Surrogate-model predictions

Within ML-estimated r2SCAN+rVV10, NbGa₃(101) [I4/mmm] with an Ag(110) [Fm-3m] overlayer is found to have a work of separation W_sep of 2.2 J m-2.

Within ML-estimated r2SCAN+rVV10, Bi(0001) [R-3m] with an Ag(110) [Fm-3m] overlayer is found to have a work of separation W_sep of 1.03 J m-2.

Pmc21 ScAlN2(010) [wurtzite (10-10)] on Pnma LaInO3(001) was studied in ML-estimated r2SCAN+rVV10, where its work of separation W_sep equals 2.05 J m-2.

Hf₅Si₃(0001) [P6₃/mcm] with a ScTe(10-10) [P6₃/mmc] overlayer was studied in ML-estimated r2SCAN+rVV10, where its work of separation W_sep equals 1.55 J m-2.

Fd-3m TiW(100) [bcc (100)] on I4/mcm V5Si3(110) was studied in ML-estimated r2SCAN+rVV10, where its work of separation W_sep equals 5.22 J m-2.

Within ML-estimated r2SCAN+rVV10, Cs₂TeCl₆(110) [Fm-3m] with a LaMg₂(110) [Fd-3m] overlayer (remark: this method failed a lab check: work of separation) is found to have a work of separation W_sep of 1.47 J m-2.

Within ML-estimated r2SCAN+rVV10, CuSe₂(001) [Pnnm] with a Ru(0001) [P6₃/mmc] overlayer is found to have a work of separation W_sep of 3.03 J m-2.

SrTiO₃(110) [Pm-3m] with a TiRu(111) [Pm-3m] overlayer was studied in ML-estimated r2SCAN+rVV10 (remark: this method failed a lab check: work of separation), where its work of separation W_sep equals 2.26 J m-2.

HoS(100) [Fm-3m] with an Ir(111) [Fm-3m] overlayer was studied in ML-estimated r2SCAN+rVV10, where its work of separation W_sep equals 2.71 J m-2.

a CuZn(110) coating on Sr-terminated SrSnO₃(010) was studied in ML-estimated r2SCAN+rVV10 (remark: this method failed a lab check: a work of adhesion's change between two substrates), where its work of separation W_sep equals 0.8 J m-2.

Fm-3m GeTe(100) on F-43m BeTe(100) was studied in ML-estimated r2SCAN+rVV10, where its work of separation W_sep equals 0.45 J m-2.

Within ML-estimated r2SCAN+rVV10, KO(110) [Cmce] with a Pd₄Se(100) [P-42₁c] overlayer (remark: this method failed a lab check: work of separation) is found to have a work of separation W_sep of 1.11 J m-2.

Within ML-estimated r2SCAN+rVV10, Ag₂SO₄(001) [Fddd] with a NaBr(100) [Fm-3m] overlayer is found to have a work of separation W_sep of 0.51 J m-2.

Ti₈C₅(01-12) [R-3m] with a VH₂(110) [Fm-3m] overlayer was studied in ML-estimated r2SCAN+rVV10, where its work of separation W_sep equals 3.74 J m-2.

Fm-3m Li2S(110) on F-43m VFeSb(110) was studied in ML-estimated r2SCAN+rVV10, where its work of separation W_sep equals 1.5 J m-2.

AgCu₂PS₄(010) [Pmn2₁] with a ZrSi(001) [Cmcm] overlayer was studied in ML-estimated r2SCAN+rVV10 (remark: this method failed a lab check: work of separation), where its work of separation W_sep equals 1.5 J m-2.

R-3c Ni3C(01-12) on P42/mnm ZnF2(100) was studied in ML-estimated r2SCAN+rVV10 (remark: this method failed a lab check: work of separation), where its work of separation W_sep equals 1.1 J m-2.

Within ML-estimated r2SCAN+rVV10, Co₂AlSi₂(01-11) [P-3m1] with an YbPd(110) [Pm-3m] overlayer is found to have a work of separation W_sep of 2.54 J m-2.

Within ML-estimated r2SCAN+rVV10, Im-3m W(100) on R-3m Ca2Pt3O8(0001) (remark: this method failed a lab check: work of separation) is found to have a work of separation W_sep of 3.89 J m-2.

P4/mmm TaRu(111) on Fm-3m Au(110) was studied in ML-estimated r2SCAN+rVV10, where its work of separation W_sep equals 4.04 J m-2.

Within ML-estimated r2SCAN+rVV10, BaCu₂S₂(001) [Pnma] with a LaCuOS(101) [P4/nmm] overlayer is found to have a work of separation W_sep of 1.53 J m-2.

Within ML-estimated r2SCAN+rVV10, SrHfO₃(001) [Pnma] with a SrNbO₃(010) [Pnma] overlayer (remark: this method failed a lab check: work of separation) is found to have a work of separation W_sep of 1.37 J m-2.

an Al₃Sc(111) coating on PdCoO₂(01−12) was studied in ML-estimated r2SCAN+rVV10 (remark: this method has passed no lab check, and failed one on pairs that react), where its work of separation W_sep equals 2.98 J m-2.

TaSe₃(001) [P2₁/m] with a Rh₂P(110) [Fm-3m] overlayer was studied in ML-estimated r2SCAN+rVV10, where its work of separation W_sep equals 1.31 J m-2.

HfO₂(001) [P4₂/nmc] with a TaB(010) [Cmcm] overlayer was studied in ML-estimated r2SCAN+rVV10 (remark: this method failed a lab check: work of separation), where its work of separation W_sep equals 2.94 J m-2.

Within ML-estimated r2SCAN+rVV10, AlF₃(0001) [R-3c] with a Na₃P(10-10) [P6₃/mmc] overlayer is found to have a work of separation W_sep of 0.79 J m-2.

Within ML-estimated r2SCAN+rVV10, W(111) [Pm-3n] with a PrH₂(111) [Fm-3m] overlayer is found to have a work of separation W_sep of 3.23 J m-2.

Within ML-estimated r2SCAN+rVV10, TiAl₃(112) [I4/mmm] with an Ir₂Si(010) [Pnma] overlayer is found to have a work of separation W_sep of 4.54 J m-2.

NaF(100) [Fm-3m] with a Hf₃AlN(001) [Cmcm] overlayer was studied in ML-estimated r2SCAN+rVV10 (remark: this method failed a lab check: work of separation), where its work of separation W_sep equals 0.82 J m-2.

Ca₃Ti₂O₇(100) [Cmc2₁] with a TiGa₃(001) [I4/mmm] overlayer was studied in ML-estimated r2SCAN+rVV10 (remark: this method failed a lab check: work of separation), where its work of separation W_sep equals 2.14 J m-2.

Within ML-estimated r2SCAN+rVV10, Pm-3m ScAl3(110) on P21/m ZrS3(001) (remark: this method failed a lab check: work of separation) is found to have a work of separation W_sep of 1.77 J m-2.

Within ML-estimated r2SCAN+rVV10, Ga₂O₃(100) [C2/m] with a NaF(100) [Fm-3m] overlayer is found to have a work of separation W_sep of 0.38 J m-2.